Neural-network predictions for possibly hypothetical materials

- La2Mg2Si2O in I4/mmm: ML-r2SCAN meta-GGA free-carrier plasma frequency 1.18 eV
- Au<sub>2</sub>OsYb<sub>8</sub> in Cm, No. 8: ML-r2SCAN meta-GGA free-carrier plasma frequency 1.47 eV
- Pt<sub>2</sub>Ru<sub>3</sub>P<sub>2</sub> in Cmmm, No. 65: ML-r2SCAN meta-GGA free-carrier plasma frequency 4.68 eV
- Nb<sub>4</sub>InN<sub>2</sub>Bi in P-6m2, No. 187: ML-r2SCAN meta-GGA free-carrier plasma frequency 4.56 eV
- GaAlSc<sub>2</sub>Y<sub>4</sub>C<sub>2</sub> in P4/mmm, No. 123: ML-r2SCAN meta-GGA free-carrier plasma frequency 1.45 eV
- Sc<sub>3</sub>GaSiNi<sub>19</sub>Mo<sub>3</sub> in P4/mmm, No. 123: ML-r2SCAN meta-GGA free-carrier plasma frequency 2.26 eV
- Sc4C7 in P21/c: ML-r2SCAN meta-GGA free-carrier plasma frequency 0.82 eV
- NbTlS<sub>2</sub> in P-6m2, No. 187: ML-r2SCAN meta-GGA free-carrier plasma frequency 2.48 eV